Machine-learning estimates, not calculations

monoclinic Ta₂Se₃ (101̄)/TiSi₂ (010) [Cmcm] junction / ML-estimated r²SCAN+rVV10 / work of separation per unit area: 1.4 J/m²
orthorhombic Cs₂S₃ (110)/hexagonal CaIn₂P₂ (0001) junction / ML-estimated r²SCAN+rVV10 / work of separation per unit area: 0.6 J/m²
C15 YPt₂ (110)/tetragonal MoSi₂ (001) junction / ML-estimated r²SCAN+rVV10 / work of separation per unit area: 3.7 J/m²
bcc V (110)/rhombohedral NaRhO₂ (101̄4) junction / ML-estimated r²SCAN+rVV10 (remark: this method failed a lab check: work of separation) / work of separation per unit area: 3.7 J/m²
tetragonal Sr₄As₂O (101)/SiO₂ (101) [P4₁2₁2] junction / ML-estimated r²SCAN+rVV10 / work of separation per unit area: 2.5 J/m²
tetragonal MoO₂ (100)/cubic SrO (100) junction / ML-estimated r²SCAN+rVV10 (remark: this method failed a lab check: work of separation) / work of separation per unit area: 0.9 J/m²
cubic GaSb (111)A/wurtzite CuI (0001)B junction / ML-estimated r²SCAN+rVV10 / work of separation per unit area: 0.8 J/m²
F-43m InSb(111)A on Fm-3m SnTe(111) / ML-estimated r²SCAN+rVV10 / work of separation per unit area: 0.6 J/m²
orthorhombic Ta₃S₂ (010)/hexagonal ZnO (112̄0) junction / ML-estimated r²SCAN+rVV10 (remark: this method failed a lab check: work of separation) / work of separation per unit area: 0.4 J/m²
orthorhombic HfSi (001)/cubic Mo₃Si (110) junction / ML-estimated r²SCAN+rVV10 / work of separation per unit area: 4.1 J/m²
F-43m ZnS(111)B on P-3m1 CaMg2Bi2(0001) / ML-estimated r²SCAN+rVV10 / work of separation per unit area: 1.1 J/m²
orthorhombic Cr₃C₂ (001)/stannite Ag₂ZnSnS₄ (001) junction / ML-estimated r²SCAN+rVV10 (remark: this method failed a lab check: work of separation) / work of separation per unit area: 2.7 J/m²
hexagonal CaAgAs (101̄0)/trigonal MgAl₂C₂ (0001) junction / ML-estimated r²SCAN+rVV10 / work of separation per unit area: 1.3 J/m²
Pbcn AlTaO4(010) on R-3c FeBO3(10-11) / ML-estimated r²SCAN+rVV10 / work of separation per unit area: 1.6 J/m²
cubic CoSi (100)/cubic PbS (100) junction / ML-estimated r²SCAN+rVV10 (remark: this method failed a lab check: work of separation) / work of separation per unit area: 1.5 J/m²
orthorhombic Gd₃NbO₇ (010)/tetragonal Ba₃SiO₅ (001) junction / ML-estimated r²SCAN+rVV10 / work of separation per unit area: 1.2 J/m²
hexagonal Hf₅Al₃N (0001)/CrB-type NiB (111) junction / ML-estimated r²SCAN+rVV10 / work of separation per unit area: 3.7 J/m²
monoclinic Ba₃P₁₄ (010)/orthorhombic SrZnO₂ (101) junction / ML-estimated r²SCAN+rVV10 / work of separation per unit area: 0.7 J/m²
bcc Na (110)/cubic TiNiSn (110) junction / ML-estimated r²SCAN+rVV10 (remark: this method failed a lab check: work of separation) / work of separation per unit area: 1.5 J/m²
Fm-3m Al(110) on P42/mnm GeO2(110) / ML-estimated r²SCAN+rVV10 (remark: this method failed a lab check: work of separation) / work of separation per unit area: 1.7 J/m²
Au (001) on a B-terminated TiB₂ (0001) (aluminium diboride type) substrate / ML-estimated r²SCAN+rVV10 (remark: this method has passed no lab check, and failed one on pairs that react) / interface separation energy: 2.9 J/m²
C40 NbGe₂ (101̄0)/rhombohedral Sr₂NBr (101̄4) junction / ML-estimated r²SCAN+rVV10 (remark: this method failed a lab check: work of separation) / work of separation per unit area: 1.5 J/m²
tetragonal TaO₂ (100)/rhombohedral BiI₃ (0001) junction / ML-estimated r²SCAN+rVV10 (remark: this method failed a lab check: work of separation) / work of separation per unit area: 0.2 J/m²
Pb (001) on a Ti-terminated Ti₃AlC₂ (0001) (312 MAX type) substrate / ML-estimated r²SCAN+rVV10 (remark: this method has passed no lab check, and failed one on pairs that react) / interface separation energy: 2.5 J/m²
bcc Cr (110)/hexagonal Ru₂B₃ (101̄0) junction / ML-estimated r²SCAN+rVV10 / work of separation per unit area: 5.1 J/m²
P4/mmm FePd(001) on P63/mmc MnAs(10-10) / ML-estimated r²SCAN+rVV10 / work of separation per unit area: 3 J/m²
tetragonal FePt (100)/mullite-type Bi₂Al₄O₉ (010) junction / ML-estimated r²SCAN+rVV10 (remark: this method failed a lab check: work of separation) / work of separation per unit area: 1 J/m²
B2 YAg (100)/cubic Ni₃Ge (110) junction / ML-estimated r²SCAN+rVV10 / work of separation per unit area: 3.9 J/m²
body-centered tetragonal In (101)/tetragonal KInTe₂ (100) junction / ML-estimated r²SCAN+rVV10 (remark: this method failed a lab check: work of separation) / work of separation per unit area: 0.4 J/m²
Cmce BaB2Se6(001) on Fm-3m KF(100) / ML-estimated r²SCAN+rVV10 / work of separation per unit area: 0.2 J/m²
CuZn (110) on a WSi₂ (101) (molybdenum disilicide type) substrate / ML-estimated r²SCAN+rVV10 (remark: this method has passed no lab check, and failed one on pairs that react) / interface separation energy: 2.9 J/m²
trigonal Tm₂O₂S (0001)/cubic Si (111) junction / ML-estimated r²SCAN+rVV10 / work of separation per unit area: 1.8 J/m²